Approximate values from a learned model for possibly hypothetical materials.

Calculations on amorphous Al0.73Hf0.14Sc0.13O1.16N0.27 with ML-r²SCAN with HSE06's shift (remark: a learned potential made the glass; this method failed a lab check) yield a predicted optical gap E_opt from Tauc extrapolation of 4.70 eV.
Calculations on amorphous SnO2-GeO2-In2O3 (molar ratio 53.2:31.2:15.6) with ML-r²SCAN with HSE06's shift (remark: a learned potential made the glass; this method failed a lab check) yield a predicted optical gap E_opt from Tauc extrapolation of 2.47 eV.